These calculated values have been blurred a little, so none is exact

{"compound": "ZrO2", "space_group": "P21/c", "system": "Ni_{i} diffusion, monoclinic, 2+ charge state", "method": "approximate r2SCAN", "remark": "At the highest saddle the closed shell isn't the lowest electronic state; If the spin changes on the way, to 2 unpaired electrons, the barrier in r2SCAN could be as low as 3.06 eV; If the spin changes on the way, to 2 unpaired electrons, the barrier in HSE06 could be as low as 2.79 eV", "ΔE_m for migration in the (1 0 0) plane [eV]": 4.1}
{"compound": "monoclinic HfO2", "space_group": "P21/c", "system": "N on O's site next to Sc on Hf's site", "method": "approximate HSE06", "remark": "the host may rearrange around N_O(+3)", "association energy for (N_{O}-Sc_{Hf})•• formed from N_{O}••• + Sc_{Hf}′ (energy released on pairing) [eV]": 0.73}
{"compound": "α-quartz GeO2", "space_group": "P3121", "system": "P on Ge's site next to a vacancy of Ge", "method": "approximate HSE06", "remark": "the host may rearrange around P_Ge–v_Ge(+1); the host may rearrange around P_Ge–v_Ge(0); P_Ge–v_Ge can rearrange into a lower defect", "(+1/0) CTL above the VBM [eV]": 3.51}
{"compound": "beta-Ga2O3", "system": "vacancy on the oxygen sublattice paired with a hydrogen interstitial defect", "method": "approximate HSE06", "remark": "the atom fills the vacancy", "(+3/+1) CTL below the CBM [eV]": 2.02}
{"compound": "bixbyite In2O3", "system": "molybdenum atom occupying an indium lattice site paired with a nitrogen atom occupying an oxygen lattice site", "method": "approximate HSE06", "remark": "the host may rearrange around Mo_In–N_O(+4)", "(+4/+2) CTL above the VBM [eV]": 0.56}
{"compound": "Sc2O3", "space_group": "Ia-3", "system": "N migration by the vacancy mechanism, bixbyite, on O's site, paired with a vacancy of O, charge -1", "method": "approximate HSE06", "3D migration barrier [eV]": 3.06}
{"compound": "YF3", "space_group": "Pnma", "system": "Si_{i} diffusion, orthorhombic, 4+ charge state", "method": "approximate HSE06", "remark": "1 of the search's elastic bands or relaxations gave no result, which could hide a lower path", "migration barrier along [0 1 0] [eV]": 2.11}
{"compound": "ZrSiO4", "space_group": "I41/amd", "system": "La on Zr's site next to a vacancy of O", "method": "approximate HSE06", "association energy for E_F = E_v + E_g/2 (energy released on pairing) [eV]": 1.37}
{"compound": "wurtzite BeO", "space_group": "P63mc", "system": "vacancy of Be next to a vacancy of Be", "method": "approximate HSE06", "remark": "v_Be–v_Be can rearrange into a lower defect", "association energy for (V_{Be}-V_{Be})′ formed from V_{Be}′ + V_{Be}× (energy released on pairing) [eV]": 0.83}
{"compound": "ZnSe", "space_group": "F-43m", "system": "chlorine–vacancy pair moving on the selenium sublattice, zinc-blende, 3+ charge state", "method": "approximate HSE06", "remark": "The guest and the vacancy have formal charges of one sign, so they may repel, and be kept together only by the definition", "3D migration barrier [eV]": 1.3}
{"compound": "zinc-blende InP", "space_group": "F-43m", "system": "Se on P's site next to a vacancy of In", "method": "approximate HSE06", "remark": "Se_P–v_In(+1) can rearrange into a lower defect; Se_P–v_In can rearrange into a lower defect", "(+1/0) CTL above the VBM [eV]": -0.2}
{"compound": "ordered Hf0.5Zr0.5O2", "space_group": "Pc", "system": "fluorine atom occupying an oxygen lattice site paired with a vacancy on the hafnium sublattice, chemically ordered alloy", "method": "approximate HSE06", "remark": "F_O–v_Hf can rearrange into a lower defect; v_Hf can rearrange into a lower defect", "association energy for n-type limit, E_F = E_c (energy released on pairing) [eV]": 0.82}
{"compound": "InGaZnO4", "space_group": "P2/m", "system": "magnesium atom occupying a zinc lattice site paired with an oxygen interstitial, chemically ordered alloy", "method": "approximate HSE06", "association energy for neutral defects (energy released on pairing) [eV]": -0.68}
{"compound": "alpha-GaN", "system": "iron atom occupying a gallium lattice site paired with a fluorine interstitial defect", "method": "approximate HSE06", "remark": "Fe_Ga–F_i can rearrange into a lower defect; F_i can rearrange into a lower defect", "association energy for E_F = E_v + E_g/2 (energy released on pairing) [eV]": 0.29}
{"compound": "alpha-Al2O3", "system": "carbon atom occupying an oxygen lattice site", "method": "approximate HSE06", "(−1/−2) CTL above the VBM [eV]": 5.15}
{"compound": "rhombohedral LaAlO3", "system": "vacancy on the lanthanum sublattice paired with a hydrogen interstitial defect", "method": "approximate HSE06", "remark": "the host may rearrange around v_La–H_i(+2); a lower state of v_La–H_i(+2) may be missing; the host may rearrange around v_La–H_i(+1)", "(+2/+1) CTL above the VBM [eV]": 0.3}